A machine-learned model estimated all of the following values to approximate the stated functional; they are not calculations or measurements. Some random noise has been added.

The binding energy for neutral pair from neutral constituents (positive = bound) that ML-estimated HSE06 assigns to a complex of a substitutional Se impurity and a substitutional Cl impurity (Se_Ge–Cl_Ge) in diamond-cubic Ge (Fd-3m) is about 2.1 eV.
In ML-estimated HSE06, the pairing energy for neutral defects (energy released on pairing) associated with the Ag-Ta pair (Ag(Ge)–Ta(Ge)) in zinc-blende Si0.5Ge0.5 (F-43m, cubic, an ordered alloy) is 1.2 eV.
In the case of a vacancy decorated with two S and two Ga on adjacent substitutional sites in germanium (Ge) (remark: all defects neutral), the total binding energy from ML-estimated HSE06 is 5.8 eV.
The total binding energy for a vacancy whose nearest neighbours include two Bi and two In in diamond cubic Si (Fd-3m) (remark: all defects neutral), according to ML-estimated HSE06, is 6.59 eV.
If ML-estimated HSE06 is used for the F(Ge)–Fe(Ge) complex in zinc blende Si0.5Ge0.5 (F-43m, ordered alloy structure), the resulting complex binding energy (neutral pair from neutral constituents, positive means attraction) is 1.6 eV.
The predicted binding energy Eb (neutral pair from neutral constituents, isolated defects minus complex) for a nearest-neighbor Fe(i)–Ru(i) pair in zinc-blende SiGe (F-43m, alloy with ordered site occupancy), using ML-estimated HSE06, is 1.0 eV.
System: the Ni–Nb complex (Ni_Si–Nb_Si) in Si; functional: ML-estimated HSE06; complex binding energy for neutral defects (positive if bound): about 2.1 eV.
Next is the B–Br complex (B(Ge)–Br(Si)) in zinc-blende SiGe (an ordered alloy), where ML-estimated HSE06 puts the E_b (neutral defects, energy released on pairing) at 1.2 eV.
With exchange and correlation described by ML-estimated HSE06, the binding energy E$_{b}$ (neutral pair from neutral constituents, positive = bound) for the $\mathrm{C_{Si}}$-$\mathrm{Ru_{i}}$ associate in elemental silicon is 0.45 eV.
The ML-estimated HSE06 functional places the pairing energy for neutral pair from neutral constituents (energy cost of separating the pair) for interstitial N next to interstitial Pt in diamond-cubic Ge (Fd-3m) at 1.5 eV.
If ML-estimated HSE06 is used for the vacancy-centred AsS2V cluster in diamond cubic elemental silicon (remark: all defects neutral), the resulting total cluster binding energy is 6.9 eV.
ML-estimated HSE06 predicts the binding energy (positive means attraction) for neutral defects for the Zn interstitial neighboring an O substitutional in Si to be 3.0 eV.
Modelling O at an interstitial site next to substitutional Re in α-germanium with ML-estimated HSE06, one finds that the binding energy Eb for neutral defects (energy cost of separating the pair) is 0.69 eV.
In the ML-estimated HSE06 description of a complex of a vanadium-for-Ge substitution and a Sn-for-Si substitution in zinc-blende SiGe (an ordered alloy), the binding energy Eb for neutral pair from neutral constituents (isolated defects minus complex) is 0.5 eV.
Note that the ML-estimated HSE06 binding energy (positive if they attract) (between neutral defects) for a defect pair of a P substitutional and Ag at an interstitial site in diamond cubic silicon is 0.29 eV.
